## Cs$_{3}$Ca$_{3}$AlSb$_{4}$ in P6$_{3}$mc, no. 186
ML-r2SCAN+rVV10 and r2SCAN results
maximum polar-mode LO frequency ω$_{LO}$: 302 cm^-1